Surrogate-model predictions

Task: estimate the estimated r2SCAN+rVV10 result for YPd3(111) deposited on Bi3Se4(0001).
Answer: work of interfacial separation 1.6 J m-2

Task: estimate the estimated r2SCAN+rVV10 result for KPrO2(10-14) deposited on tetragonal HfO2(100).
Answer: work of interfacial separation 1.6 J m-2

Task: estimate the estimated r2SCAN+rVV10 result for C2/c Cu6Sn5(100) on P63/mmc Re(0001).
Answer: work of interfacial separation 3.1 J m-2

Task: estimate the estimated r2SCAN+rVV10 result for TiAl(110) deposited on MgSiAs2(101) (remark: this method failed a lab check: work of separation).
Answer: work of interfacial separation 1.8 J m-2

Task: estimate the estimated r2SCAN+rVV10 result for Im-3m K(110) on Fm-3m Pt(111).
Answer: work of interfacial separation 1.8 J m-2

Q: What does estimated r2SCAN+rVV10 give for Immm V3B4(110) on Fm-3m ThGe(100)?
A: The work of interfacial separation is 3 J m-2.

Task: estimate the estimated r2SCAN+rVV10 result for RbHoSe2(10-14) deposited on rhombohedral GeTe(11-20).
Answer: work of interfacial separation 0.5 J m-2

Q: What does estimated r2SCAN+rVV10 give for HfB12(111) deposited on Th(100)?
A: The work of interfacial separation is 4.5 J m-2.

Task: estimate the estimated r2SCAN+rVV10 result for Pm-3m AuZn(100) on P63/mmc Lu(10-11).
Answer: work of interfacial separation 3.7 J m-2

Q: What does estimated r2SCAN+rVV10 give for R-3m NaScO2(0001) on Fdd2 PtF4(010)?
A: The work of interfacial separation is 1.5 J m-2.

Q: What does estimated r2SCAN+rVV10 give for Pa(101) deposited on ZnIn2Te4(001) (remark: this method failed a lab check: work of separation)?
A: The work of interfacial separation is 2.3 J m-2.

Task: estimate the estimated r2SCAN+rVV10 result for R-3m NaInSe2(10-14) on I4/mmm Sr3Ti2O7(001).
Answer: work of interfacial separation 0.4 J m-2

Task: estimate the estimated r2SCAN+rVV10 result for Ta(110) deposited on TiSi2(021) (Cmcm).
Answer: work of interfacial separation 4 J m-2

Q: What does estimated r2SCAN+rVV10 give for I4/mcm Pt3Ge(101) on P-3m1 CaMg2Bi2(0001) (remark: this method failed a lab check: work of separation)?
A: The work of interfacial separation is 1.8 J m-2.

Task: estimate the estimated r2SCAN+rVV10 result for C2/m TaSb2(10-1) on R-3 ZnPtF6(01-12) (remark: this method failed a lab check: work of separation).
Answer: work of interfacial separation 0.7 J m-2

Q: What does estimated r2SCAN+rVV10 give for Ti(0001) deposited on TbZn(110)?
A: The work of interfacial separation is 3.1 J m-2.